Estimated by a model fitted to DFT

ML-estimated HSE06 run on bulk 2H-WS2, N on S's site next to Na on W's site finished: charge-conserving binding energy for N_S(0) + Na_W(-1) → N_S–Na_W(-1) = 0.68 eV
surrogate HSE06 run on 4H-SiC, substitutional Pd on the C sublattice paired with an extra, interstitial C atom finished: reaction energy gain for Pd_C(+1) + C_i(+1) → Pd_C–C_i(+2) = 1.94 eV
estimated HSE06 run on diamond cubic Si [Fd-3m], complex of an Al substitutional and a vanadium interstitial finished: binding energy (positive if they attract) (between neutral defects) = 1.69 eV
surrogate HSE06 run on α-GaN, substitutional Si on the Ga site next to a vacancy on the Ga sublattice finished: energy gain upon Si_Ga(+1) + v_Ga(0) → Si_Ga–v_Ga(+1) = 0.42 eV
ML-estimated HSE06 run on C [Fd-3m], As on C's site next to interstitial Ni finished: energy gain upon As_C(+1) + Ni_i(-1) → As_C–Ni_i(0) = 2.19 eV
ML-estimated HSE06 run on monoclinic ZrO2, extra N atom between lattice sites paired with the Cu interstitial at nearest-neighbour distance finished: binding energy (positive if they attract) (Cu_i(+1) + N_i(-1) → Cu_i–N_i(0)) = 0.84 eV
surrogate HSE06 run on bixbyite In2O3, complex of scandium replacing an indium atom and an extra, interstitial oxygen atom finished: complex binding energy with E_F at the host's own trapped hole's level = 0.35 eV
estimated HSE06 run on β-Ga2O3 [C2/m], C_O substitutional defect immediately neighbouring a vacancy on the Ga sublattice finished: binding energy for E_F pinned at the conduction band's bottom = -0.43 eV
estimated HSE06 run on β-Si3N4, Be_Si-Zr_Si complex finished: binding energy associated with Be_Si(-2) + Zr_Si(0) → Be_Si–Zr_Si(-2) = 0.35 eV
surrogate HSE06 run on hexagonal BN, Br on the N sublattice next to Ta substituting for B finished: energy gain upon Br_N(0) + Ta_B(0) → Br_N–Ta_B(0) = 2.4 eV
ML-predicted HSE06 run on monoclinic HfO2, one N atom in an interstitial position and Ag on the Hf sublattice on neighbouring sites finished: binding energy (positive if they attract) (between neutral defects) = 4.51 eV
ML-HSE06 run on α-Al2O3, Be_Al-Zr_Al complex finished: binding energy with pair and constituents neutral = 5.77 eV
surrogate HSE06 run on Hf0.5Zr0.5O2 in hafnia's polar orthorhombic form, with Hf and Zr in alternate (001) planes, single As atom replacing Zr next to substitutional F on the O site finished: binding energy (positive if they attract) (As_Zr(-3) + F_O(-1) → As_Zr–F_O(-4)) = 1.15 eV
ML-estimated HSE06 run on zinc-blende InP, complex of Cl substituting for P and a H interstitial finished: binding energy for Cl_P(+2) + H_i(+1) → Cl_P–H_i(+3) = -0.5 eV
ML-estimated HSE06 run on α-quartz SiO2, selenium in place of one oxygen atom beside an aluminum atom occupying a silicon site finished: binding energy of the +2 complex = 3.24 eV
surrogate HSE06 run on 2H-MoS2 [P63/mmc], Ca replacing a Mo atom paired with a V_S vacancy finished: binding energy for Ca_Mo(-2) + v_S(0) → Ca_Mo–v_S(-2) = 0.68 eV
ML-DFT-HSE06 run on diamond-cubic Ge [Fd-3m], interstitial H next to interstitial vanadium (V, which isn't a vacancy) finished: E_b (energy released on pairing) for H_i⁻ + vanadium_i²⁺ ⇌ (H_i–vanadium_i)⁺ = 1.72 eV
estimated HSE06 run on wurtzite AlN, N_i-Ni_i pair finished: charge-conserving binding energy for N_i(0) + Ni_i(0) → N_i–Ni_i(0) = 1.47 eV
ML-predicted HSE06 run on zinc-blende GaAs, complex of yttrium in place of one gallium atom and a Li_i interstitial finished: binding energy evaluated at the conduction band's bottom = 0.1 eV